ML-r²SCAN+rVV10 predicts that HfSe$_2$ monolayer on a TiN(100) electrode has an unrelaxed work of adhesion of 0.90 J/m^2.